ML estimates for possibly hypothetical materials (not calculations).

K6HgCl8 (space group R3m) by ML-r²SCAN+rVV10 → effective mass of holes 9.8 m₀
NbAu2 on Si(111) by ML-r2SCAN meta-GGA → interfacial energy 0.80 J m⁻²